## Cs2AgYF6 (P-1)
ML-hybrid DFT (HSE06) results
predicted electronic band gap: 5.13 eV